Estimates for ideal, clean interfaces

Calculations on a film of orthorhombic Ni$_2$Ge(100) on rock-salt ThSe(100) with ML-predicted r2SCAN+rVV10 yield a work of separation per unit area of 2.1 J m-2.